| formula | method | remark | effective work function [eV] |
|---|---|---|---|
| V3Hf on amorphous ZrO2 | ML-DFT (r2SCAN) | a learned potential made the glass; this method failed a lab check | 3.79 |
| Au3Al on amorphous ZrO2 with 2 O/nm² between them | ML-DFT (r2SCAN) | a learned potential made the glass; this method failed a lab check | 4.50 |
| Nb₃Lu gate on a-HfO₂ | ML-DFT (r2SCAN) | a learned potential made the glass; this method failed a lab check | 3.43 |
| crystalline Hf₃NiC₄ gate on a-ZrO₂ | ML-DFT (r2SCAN) | a learned potential made the glass; this method failed a lab check | 4.18 |
| CoMo gate on a-ZrO₂, interfacial oxygen 4.5 nm⁻² | ML-DFT (r2SCAN) | a learned potential made the glass; this method failed a lab check | 4.48 |
| crystalline Pd gate on a-HfSiO₄ | ML-DFT (r2SCAN) | a learned potential made the glass; this method failed a lab check | 5.40 |
| TaW on amorphous SiO2 | ML-DFT (r2SCAN) | a learned potential made the glass; this method failed a lab check | 4.08 |
| NbMn on amorphous HfSiO4 | ML-DFT (r2SCAN) | a learned potential made the glass; this method failed a lab check | 4.09 |
| crystalline Ru₃NbC₄ gate on a-HfO₂ | ML-DFT (r2SCAN) | a learned potential made the glass; this method failed a lab check | 4.33 |
| Co₃Fe gate on a-HfO₂ | ML-DFT (r2SCAN) | a learned potential made the glass; this method failed a lab check | 4.25 |
| Ni₃Zr gate on a-ZrO₂ | ML-DFT (r2SCAN) | a learned potential made the glass; this method failed a lab check | 4.00 |
| Sb3Si on amorphous ZrO2 | ML-DFT (r2SCAN) | a learned potential made the glass; this method failed a lab check | 4.41 |
| crystalline TiIn gate on a-ZrO₂ | ML-DFT (r2SCAN) | a learned potential made the glass; this method failed a lab check | 3.75 |
| Be3Hf on amorphous HfO2 with 4.5 O/nm² between them | ML-DFT (r2SCAN) | a learned potential made the glass; this method failed a lab check | 3.60 |
| crystalline Zr₃Nb gate on a-ZrO₂, interfacial oxygen 2 nm⁻² | ML-DFT (r2SCAN) | a learned potential made the glass; this method failed a lab check | 3.57 |
| largely disordered Zn₃Tl gate on a-Al₂O₃ | ML-DFT (r2SCAN) | a learned potential made the glass; this method failed a lab check | 3.85 |